Approximate values from a learned model for real and hypothetical materials (not calculations):

* orthorhombic Y3RuSb6 in Pbcm: ML-r2SCAN average linear thermal expansion coefficient at 300 K 11.8 10⁻⁶/K
* B2Si in I4/mcm: ML-r2SCAN average linear thermal expansion coefficient at 300 K 5.9 10⁻⁶/K
* orthorhombic CuSc6S4 in Cmcm: ML-r²SCAN, quasi-harmonic to first order direction-averaged linear expansion coefficient αL(300 K) computed with the r2SCAN functional 11.8 10⁻⁶/K
* monoclinic TaTeMo3N5 in Cm: ML-r²SCAN, quasi-harmonic to first order direction-averaged linear expansion coefficient αL(300 K) computed with the r2SCAN functional 5.0 10⁻⁶/K
* orthorhombic Hf4VO8 in Pmmn: ML-r²SCAN, quasi-harmonic to first order direction-averaged linear expansion coefficient αL(300 K) computed with the r2SCAN functional 5.7 10⁻⁶/K
* Ti3Cr9Ga12Cu2Mo in P-3m1: ML-r²SCAN, quasi-harmonic to first order direction-averaged linear expansion coefficient αL(300 K) computed with the r2SCAN functional 13.8 10⁻⁶/K
* monoclinic Fe2V3C4 in C2/m: ML-r²SCAN, quasi-harmonic to first order direction-averaged linear expansion coefficient αL(300 K) computed with the r2SCAN functional 7.2 10⁻⁶/K
* tetragonal ScZrZn4 in P4/mbm: ML-r2SCAN average linear thermal expansion coefficient at 300 K 13.6 10⁻⁶/K
* orthorhombic GdMgB5O10 in Amm2: ML-r²SCAN, quasi-harmonic to first order direction-averaged linear expansion coefficient αL(300 K) computed with the r2SCAN functional 4.5 10⁻⁶/K
* hexagonal ZnSc2Ga2O7 in P63mc: ML-r²SCAN+U average linear thermal expansion coefficient at 300 K 5.7 10⁻⁶/K
* ScAs3 in Pm-3m: ML-r2SCAN average linear thermal expansion coefficient at 300 K 18.7 10⁻⁶/K
* tetragonal BaY4ZnAs2O11 in I4/mcm: ML-r²SCAN, quasi-harmonic to first order direction-averaged linear expansion coefficient αL(300 K) computed with the r2SCAN functional 11.5 10⁻⁶/K
* tetragonal TiTa8N in P4/nmm: ML-r²SCAN, quasi-harmonic to first order direction-averaged linear expansion coefficient αL(300 K) computed with the r2SCAN functional 6.2 10⁻⁶/K
* orthorhombic YZrNbO6 in Pban: ML-r2SCAN average linear thermal expansion coefficient at 300 K 7.7 10⁻⁶/K
* rhombohedral ordered Si3.5Ge0.5AsN in R-3m: ML-r2SCAN average linear thermal expansion coefficient at 300 K 4.8 10⁻⁶/K
* Ga4C3 in R-3m: ML-r2SCAN average linear thermal expansion coefficient at 300 K 7.2 10⁻⁶/K